Approximate values from a learned model (not first-principles results).

Calculations on Zr-site Ta (TaZr) in ZrBa<sub>2</sub>O<sub>4</sub> in I4/mmm, #139 (in the growth that favours it most) with ML-r2SCAN with HSE06 band edges (remark: further charges may be stable) yield an E<sub>form</sub> (E<sub>F</sub> at midgap) of -1.53 eV.

Calculations on a-Ta<sub>0.96</sub>Mg<sub>0.04</sub>O<sub>2.44</sub> with ML-r²SCAN (remark: a learned potential made the glass) yield a formation energy E<sub>f</sub> of -2.79 eV/atom.

Calculations on a neutral missing O atom (VO) in KNbP<sub>2</sub>O<sub>8</sub> in R-3, #148 (O-rich) with ML-r²SCAN yield a ΔE<sub>f</sub> of 4.32 eV.

With ML-r²SCAN, we obtain for In<sub>3</sub>La<sub>4</sub>Ca<sub>2</sub>F<sub>3</sub> in C2/m, #12 a heat of formation of -1.83 eV/atom.

Calculations on a missing In atom (VIn) in GaInCoAgTe<sub>4</sub> in I-4, #82 (in the growth that favours it most) with ML-r2SCAN+rVV10 with HSE06 band edges (remark: further charges may be stable) yield an E<sub>form</sub> (E<sub>F</sub> at midgap) of 0.87 eV.

With ML-r²SCAN, we obtain for GdBN<sub>2</sub> in R-3c, #167 a lattice contribution to the thermal conductivity at 300 K (directional average, single isotope per element, r2SCAN + BTE) of 5.4 W/m·K.

With ML-HSE06 with spin–orbit coupling, we obtain for the interface of GaAsP (P content 81.25%) with GaAsP (P content 68.75%) (substrate: GaP(001)) (remark: this method failed a lab check) an E<sub>c</sub>(GaAs<sub>0.3125</sub>P<sub>0.6875</sub>) - E<sub>c</sub>(GaAs<sub>0.1875</sub>P<sub>0.8125</sub>) of -0.01 eV.

Calculations on Pb(001)/WO<sub>3</sub>(001) with ML-r2SCAN+rVV10 with HSE06 band edges yield an electron Schottky barrier of 0.26 eV.

With ML-r2SCAN+rVV10, we obtain for 1L arsenene on a Pb(111) electrode a W<sub>ad</sub> (unrelaxed) of 0.41 J m-2.

With ML-r2SCAN with HSE06 band edges, we obtain for Sr-site Ni (NiSr) in SrO in P6<sub>3</sub>/mmc, #194 (in the growth that favours it most) (remark: further charges may be stable) an E<sub>form</sub> (E<sub>F</sub> at midgap) of 1.72 eV.

Calculations on C<sub>16</sub>H<sub>20</sub>INO<sub>2</sub> in P-1, #2 with ML-r2SCAN+rVV10 yield a m<sub>h</sub>* of 9.2 m_0.

Calculations on a neutral missing Si atom (VSi) in CSi in I4<sub>1</sub>/amd, #141 (Si-rich) with ML-r²SCAN yield a ΔE<sub>f</sub> of 6.16 eV.

With ML-r2SCAN+rVV10, we obtain for AgBi<sub>5</sub>Se<sub>8</sub> in F-43m, #216 (remark: without LO-TO splitting) a maximum zone-center phonon frequency (no LO-TO splitting) of 188 cm⁻¹.

Calculations on Ga6Cu6S5O10 in R-3m with ML-r²SCAN yield an estimated VBM–CBM gap of 0.00 eV.

With ML-HSE06 with spin–orbit coupling, we obtain for In0.0625Ga0.9375As/AlAs0.875P0.125 on GaAs(001) (remark: this method failed a lab check) an E<sub>c</sub>(AlAs<sub>0.875</sub>P<sub>0.125</sub>) - E<sub>c</sub>(In<sub>0.0625</sub>Ga<sub>0.9375</sub>As) of 0.12 eV.

Calculations on SrCuSi in P-6m2 with ML-r²SCAN yield a plasma frequency ω<sub>p</sub> of 5.02 eV.

Calculations on AuHf in P4/mmm, #123 with ML-PBEsol yield an electrical resistivity at 300 K of 19.6 μΩ-cm.

Calculations on RhCrV<sub>6</sub> in Cmmm, #65 with ML-r²SCAN yield a heat of formation of -0.16 eV/atom.

With ML-HSE06 with spin–orbit coupling, we obtain for the interface of Ge with AlGaAs (Al content 43.75%) (substrate: Si(001)) (remark: this method failed a lab check) an E<sub>c</sub>(Al<sub>0.4375</sub>Ga<sub>0.5625</sub>As) - E<sub>c</sub>(Ge) of 0.05 eV.

Calculations on a missing Bi atom (VBi) in BiIn<sub>3</sub>S<sub>6</sub> in P-1, #2 (in the growth that favours it most) with ML-r2SCAN+rVV10 with HSE06 band edges (remark: further charges may be stable) yield an E<sub>form</sub> (E<sub>F</sub> at midgap) of 1.23 eV.

Calculations on 1L α-In<sub>2</sub>Se<sub>3</sub> (octahedral In down) on an Al(111) electrode with ML-r2SCAN+rVV10 with HSE06 band edges (remark: this method failed a lab check) yield an electron Schottky barrier of -0.44 eV.

With ML-r²SCAN, we obtain for Rh<sub>3</sub>PdBe<sub>4</sub>Ca<sub>2</sub> in Cmmm, #65 a heat of formation of -0.54 eV/atom.

Calculations on Ag<sub>3</sub>Mg(101) in I4/mmm, #139 with ML-RPBE yield a ΔE_O (RPBE) of 0.37 eV.

With ML-r²SCAN, we obtain for amorphous strontium silicon yttrium oxynitride (Si/(Sr+Si+Y) = 0.43, Y/(Sr+Si+Y) = 0.09, N/(N+O) = 0.37) (remark: a learned potential made the glass) an estimated bandgap with tail states of 2.66 eV.

With ML-r²SCAN, we obtain for a film of AuIn<sub>2</sub> on α-Ga<sub>2</sub>O<sub>3</sub>(0001) an interfacial energy of 1.15 J m-2.

With ML-r²SCAN, we obtain for Sc<sub>3</sub>Ta<sub>3</sub>Ge<sub>6</sub>Ir<sub>2</sub> in Pmn2<sub>1</sub>, #31 a plasma frequency ω<sub>p</sub> of 2.19 eV.

Calculations on C<sub>16</sub>H<sub>16</sub>N<sub>6</sub>O<sub>12</sub>(110) in P-1, #2 (from the bulk band edges) with ML-HSE06 yield an IP of 7.21 eV.

With ML-r2SCAN, quasi-harmonic to first order, we obtain for Y4RhSn8 in Pmm2 a mean linear thermal expansion coefficient at 300 K from r2SCAN of 12.9 ppm/K.

Calculations on Pb-site Gd (GdPb) in Ga<sub>8</sub>PbSr<sub>3</sub>S<sub>16</sub> in Fddd, #70 with ML-r2SCAN+rVV10 with HSE06 band edges (remark: further charges may be stable; 4f levels left out) yield a (+1/0) CTL above the VBM of 3.07 eV.

With ML-r²SCAN, we obtain for Ta<sub>3</sub>Si<sub>2</sub>AsS<sub>3</sub> in Pmmn, #59 a heat of formation of -0.83 eV/atom.

Calculations on Ni<sub>2</sub>MnSc<sub>2</sub>MgLa<sub>6</sub> in P4/mmm, #123 with ML-r²SCAN yield a heat of formation of -0.07 eV/atom.

With ML-r2SCAN+rVV10, we obtain for C<sub>14</sub>H<sub>10</sub>Cl<sub>4</sub> in P2<sub>1</sub>, #4 an electron effective mass of 4.1 m_0.